Machine-learning estimates, not calculations

## CoB(001) deposited on Ti2O(01-11)
ML-predicted r2SCAN+rVV10 results
work of separation W_sep: 4.27 J/m^2